Compound, Symmetry, Case, Method, Energy of formation [eV]
TaVRuGa, "F-43m, no. 216", "neutral missing vanadium atom, V-rich conditions", ML-r2SCAN meta-GGA, 1.69